At 300 K, Hg3Te2Br0.2I1.8 has an ML-estimated minimum direct gap of 2.36 electron-volts.